Estimated by a model fitted to DFT

- wurtzite ZnO, P-on-O substitution paired with one N atom in place of a host O atom at nearest-neighbour distance: ML-HSE06 fixed-charge binding energy for N_O(-1) + P_O(-1) → N_O–P_O(-2) -0.42 eV
- α-Al2O3, Ga substituting for Al and one Li atom in an interstitial position side by side: estimated HSE06 (remark: shallow levels aren't counted) thermodynamic charge transition level (+1/-1) from the valence band 6.64 eV
- MgO, +1 state of Br on O moving with a neighbouring V_O, rock-salt: ML-predicted HSE06 long-range migration barrier 4.76 eV
- SiC (P63mc), Cr_Si-V_Si pair [-1], 4H: ML-predicted HSE06 migration barrier 4.31 eV
- m-HfO2, first-neighbour pair formed by one K atom in an interstitial position and the La-on-Hf substitution: ML-estimated HSE06 binding energy associated with La_Hf(0) + K_i(+1) → La_Hf–K_i(+1) 0.24 eV
- silicon, Cu_i defect with a single N atom replacing Si as its nearest neighbour: ML-HSE06 charge-neutral pair binding energy 1.62 eV
- InGaZnO4 (P2/m), O vacancy and Ge on the Zn sublattice side by side, an ordered alloy: ML-HSE06 binding energy (positive if they attract) (Fermi level at the valence band's top) -1.39 eV
- bulk 2H-WS2, Te(i) carrying total charge -2: ML-estimated r2SCAN diffusion barrier 1.33 eV
- cubic Sc2O3, S at a site normally held by O and a single S atom replacing O side by side: ML-estimated HSE06 (remark: shallow levels aren't counted) (-1/-2) level measured from the valence band maximum 5.63 eV
- wurtzite AlN (P63mc), nearest-neighbor pair of interstitial N and interstitial Cr: surrogate HSE06 (remark: shallow levels aren't counted) location of ε(+1/0) above the valence band edge 2.84 eV
- 3C-GaP, Be_Ga-F_P complex: ML-HSE06 (remark: shallow levels aren't counted) (+1/0) level measured from the valence band maximum 1.42 eV
- tetragonal SrTiO3 (I4/mcm), nearest-neighbor pair of N substituting for O and C in place of one O atom: estimated HSE06 charge-conserving binding energy for C_O(+6) + N_O(+1) → C_O–N_O(+7) 0.8 eV
- 2H-WSe2, I on Se's site next to P on Se's site: ML-predicted HSE06 neutral-state association energy 1.72 eV
- alpha-BeO, 1NN complex of substitutional Si on the Be site with the V_O defect: surrogate HSE06 binding energy (positive if they attract) (between neutral defects) 2.44 eV
- quartz-type GeO2, La_Ge substitutional defect paired with a single F atom replacing O at nearest-neighbour distance: estimated HSE06 (remark: shallow levels aren't counted) transition level above valence band (+1/0) 1.27 eV
- rutile TiO2 (P42/mnm), substitutional W on the Ti sublattice beside Re on the Ti site: surrogate HSE06 (remark: shallow levels aren't counted) +1/0 ionization level above the VBM 3.1 eV